Values estimated by a neural network for possibly hypothetical materials (not calculations)

With ML-r²SCAN, we obtain for orthorhombic AuNa3Si4 (Pmmn) (remark: without LO-TO splitting) a highest zone-center phonon frequency of 459 cm-1.
Calculations on monoclinic TiNa2O2F (C2/m) with ML-r²SCAN+U (remark: without LO-TO splitting) yield a highest zone-center phonon frequency of 594 cm-1.
With ML-r²SCAN, we obtain for orthorhombic Mo2NiTi2Sc4O15 (Cmcm) (remark: without LO-TO splitting) a highest zone-center phonon frequency of 781 cm-1.
Calculations on Sc3BSe6 (P63) with ML-r²SCAN (remark: without LO-TO splitting) yield a highest zone-center phonon frequency of 608 cm-1.
Calculations on KMgSb (P4/nmm) with ML-r²SCAN+rVV10 (remark: without LO-TO splitting) yield a highest zone-center phonon frequency of 268 cm-1.
Calculations on monoclinic Al2Hg2S5 (P21) with ML-r²SCAN (remark: without LO-TO splitting) yield a highest zone-center phonon frequency of 480 cm-1.
With ML-r²SCANh, we obtain for orthorhombic MgCaB14 (Imma) (remark: without LO-TO splitting) a highest zone-center phonon frequency of 1068 cm-1.
With ML-HSE06, we obtain for cubic Pb2Na2O3 (I213) (remark: without LO-TO splitting) a highest zone-center phonon frequency of 565 cm-1.
Calculations on rhombohedral Rh2Cs3Cl9 (R-3c) with ML-r²SCAN+rVV10 (remark: without LO-TO splitting) yield a highest zone-center phonon frequency of 326 cm-1.
With ML-r²SCAN, we obtain for cubic BiRhHf (F-43m) (remark: without LO-TO splitting) a highest zone-center phonon frequency of 178 cm-1.
With ML-r²SCAN, we obtain for monoclinic YKSeSO8 (C2) (remark: without LO-TO splitting) a highest zone-center phonon frequency of 1124 cm-1.
Calculations on cubic TbCo3N4 (P-43m) with ML-r²SCAN (remark: without LO-TO splitting) yield a highest zone-center phonon frequency of 719 cm-1.
With ML-r²SCAN, we obtain for monoclinic RuFeNd4O12 (C2/c) (remark: without LO-TO splitting) a highest zone-center phonon frequency of 764 cm-1.
Calculations on BaLi2GeSeS3 (P1) with ML-r²SCAN+rVV10 (remark: without LO-TO splitting) yield a highest zone-center phonon frequency of 419 cm-1.
With ML-HSEsol, we obtain for orthorhombic CaLiBr3H2 (Ima2) (remark: without LO-TO splitting) a highest zone-center phonon frequency of 2164 cm-1.
With ML-r²SCAN+rVV10, we obtain for tetragonal Sn2ZnCdAs4 (I-4) (remark: without LO-TO splitting) a highest zone-center phonon frequency of 238 cm-1.
Calculations on Cd2In2Sn2S7 (P21/c) with ML-r²SCAN+rVV10 (remark: without LO-TO splitting) yield a highest zone-center phonon frequency of 333 cm-1.
Calculations on orthorhombic CuLaSrTeS2 (Cmcm) with ML-r²SCAN+rVV10 (remark: without LO-TO splitting) yield a highest zone-center phonon frequency of 272 cm-1.
With ML-r²SCAN+rVV10, we obtain for Ca3GeSe4 (Pmn21) (remark: without LO-TO splitting) a highest zone-center phonon frequency of 225 cm-1.
With ML-r²SCAN+rVV10, we obtain for orthorhombic BiRbBr3 (Pnma) (remark: without LO-TO splitting) a highest zone-center phonon frequency of 171 cm-1.
With ML-r²SCAN+rVV10, we obtain for monoclinic ZrPb2O5 (P21/m) (remark: without LO-TO splitting) a highest zone-center phonon frequency of 698 cm-1.
Calculations on AlOF (F-43m) with ML-r²SCAN (remark: without LO-TO splitting) yield a highest zone-center phonon frequency of 713 cm-1.
With ML-HSE06, we obtain for tetragonal Gd2Po5O13 (I-4m2) (remark: without LO-TO splitting) a highest zone-center phonon frequency of 665 cm-1.
Calculations on tetragonal MnAg4Se4 (I-42m) with ML-r²SCAN+rVV10 (remark: without LO-TO splitting) yield a highest zone-center phonon frequency of 239 cm-1.